These calculated values have been blurred a little, so none is exact

approximate HSE06 run on diamond cubic Si in Fd-3m, complex of a substitutional Pt impurity and H in an interstitial position (Pt_Si–H_i) finished: transition level above valence band (+1/0) = 0.13 eV
approximate HSE06 run on rutile SnO2, complex of Al incorporated on the Sn sublattice and In incorporated on the Sn sublattice (Al_Sn–In_Sn) finished: binding energy (positive if they attract) (Fermi level at the conduction band's bottom) = -0.71 eV
approximate HSE06 run on InGaZnO4 in P2/m, complex of F in an interstitial position and F in an interstitial position (F_i–F_i), ordered alloy phase (remark: F_i can rearrange into a lower defect) finished: binding energy (positive if they attract) (Fermi level at the valence band's top) = 1.84 eV
approximate HSE06 run on monoclinic ZrO2, complex of N incorporated on the O sublattice and Y incorporated on the Zr sublattice (N_O–Y_Zr) finished: transition level above valence band (+4/+3) = 0.68 eV
approximate HSE06 run on α-quartz SiO2, complex of B incorporated on the Si sublattice and P incorporated on the Si sublattice (B_Si–P_Si) finished: binding energy (positive if they attract) (B_Si(0) + P_Si(+1) → B_Si–P_Si(+1)) = -0.07 eV
approximate HSE06 run on wurtzite AlN in P63mc, Be on Al's site next to Y on Al's site finished: transition level above valence band (0/-1) = 0.96 eV
approximate HSE06 run on monoclinic Ga2O3, complex of Cl incorporated on the O sublattice and Mg incorporated on the Ga sublattice (Cl_O–Mg_Ga) finished: binding energy (positive if they attract) (Fermi level at mid-gap) = 0.21 eV
approximate HSE06 run on 4H-SiC, complex of B incorporated on the C sublattice and vanadium incorporated on the Si sublattice finished: binding energy (positive if they attract) (Fermi level at mid-gap) = 0.67 eV
approximate r2SCAN run on ordered ferroelectric HfZrO4, interstitial P diffusion, q = -1 finished: migration barrier (along [0 0 1]) = 0.9 eV
approximate HSE06 run on rutile TiO2, F incorporated on the O sublattice (F_O) (remark: sensitive to the host's soft mode) finished: transition level above valence band (+1/0) = 3.05 eV
approximate HSE06 run on alpha-Al2O3 in R-3c, Y on Al's site next to Y on Al's site finished: binding energy (positive if they attract) (between neutral defects) = 0.11 eV
approximate HSE06 run on cubic Y2O3 in Ia-3, Ge on Y's site next to a vacancy of Y (remark: Ge_Y–v_Y(+2) can rearrange into a lower defect; the host may rearrange around Ge_Y–v_Y(+2); a lower state of Ge_Y–v_Y(+2) may be missing; the host may rearrange around Ge_Y–v_Y(+1)) finished: transition level below conduction band (+2/+1) = 4.89 eV
approximate HSE06 run on 2H-MoS2 in P63/mmc, C on S's site finished: transition level above valence band (-1/-2) = 1.75 eV
approximate HSE06 run on baddeleyite-type HfO2, complex of Al incorporated on the Hf sublattice and Ti incorporated on the Hf sublattice (Al_Hf–Ti_Hf) finished: binding energy (positive if they attract) (Al_Hf(0) + Ti_Hf(0) → Al_Hf–Ti_Hf(0)) = 0.13 eV
approximate HSE06 run on α-quartz GeO2 in P3121, oxygen divacancy (V_O–V_O) finished: binding energy (positive if they attract) (between neutral defects) = 0.19 eV
approximate HSE06 run on hexagonal GaN, complex of In incorporated on the Ga sublattice and Li incorporated on the Ga sublattice (In_Ga–Li_Ga) finished: binding energy (positive if they attract) (In_Ga(0) + Li_Ga(0) → In_Ga–Li_Ga(0)) = -0.17 eV
approximate r2SCAN run on fluorite-type CaF2, interstitial Al diffusion, q = +1 finished: migration barrier (in all three dimensions) = 1.28 eV
approximate HSE06 run on rock salt MgO, complex of Na incorporated on the Mg sublattice and a Mg vacancy (Na_Mg–V_Mg) finished: binding energy (positive if they attract) (Na_Mg(-1) + v_Mg(+1) → Na_Mg–v_Mg(0)) = 0.64 eV
approximate r2SCAN run on hcp Ti, diffusion of the Zn_Ti-V_Ti complex finished: migration barrier (within the (0 0 1) plane) = 1.06 eV
approximate HSE06 run on zinc blende GaAs in F-43m, complex of Mg incorporated on the Ga sublattice and Se incorporated on the As sublattice (Mg_Ga–Se_As) finished: binding energy (positive if they attract) (Mg_Ga(-1) + Se_As(+1) → Mg_Ga–Se_As(0)) = 0.81 eV
approximate r2SCAN run on SnO in P4/nmm, S migration by the interstitial mechanism, tetragonal, charge 0 finished: migration barrier (within the (0 0 1) plane) = 1.07 eV
approximate HSE06 run on BN in F-43m, complex of a B vacancy and H in an interstitial position (V_B–H_i) finished: transition level below conduction band (+1/0) = 5.44 eV
approximate r2SCAN run on rhombohedral LiTaO3, interstitial vanadium diffusion, q = +5 (remark: The lowest form's or the saddle's largest moves, in the smaller cell and then in HSE06, add up to over 0.8 Å, so HSE06's value is less sure) finished: migration barrier (in all three dimensions) = 3 eV
approximate HSE06 run on A-type La2O3, complex of Zr incorporated on the La sublattice and H in an interstitial position (Zr_La–H_i) finished: transition level above valence band (0/-2) = 5.24 eV
approximate r2SCAN run on GaP in F-43m, Be migration by the vacancy mechanism, zinc-blende, on Ga's site, paired with a vacancy of Ga, charge -4 (remark: The guest and the vacancy have formal charges of one sign, so they may repel, and be kept together only by the definition) finished: migration barrier (in all three dimensions) = 1.94 eV
approximate HSE06 run on wurtzite ZnO in P63mc, Ag on Zn's site next to a vacancy of Zn finished: binding energy (positive if they attract) (Ag_Zn(0) + v_Zn(+1) → Ag_Zn–v_Zn(+1)) = 0.81 eV
approximate HSE06 run on CuAu-type InGaAs2, complex of Zn incorporated on the Ga sublattice and H in an interstitial position (Zn_Ga–H_i), ordered alloy phase finished: binding energy (positive if they attract) (Fermi level at the valence band's top) = 0.89 eV
approximate HSE06 run on C in Fd-3m, Ge on C's site next to interstitial H finished: binding energy (positive if they attract) (Ge_C(0) + H_i(-1) → Ge_C–H_i(-1)) = -0.39 eV
approximate HSE06 run on bixbyite Sc2O3, complex of N incorporated on the O sublattice and Si incorporated on the Sc sublattice (N_O–Si_Sc) finished: binding energy (positive if they attract) (N_O(-1) + Si_Sc(-1) → N_O–Si_Sc(-2)) = 0.29 eV
approximate HSE06 run on ZrSiO4 in I41/amd, F on O's site next to Y on Zr's site finished: binding energy (positive if they attract) (between neutral defects) = 6.12 eV
approximate r2SCAN run on bixbyite In2O3, interstitial Mg diffusion, q = +2 finished: migration barrier (in all three dimensions) = 1.2 eV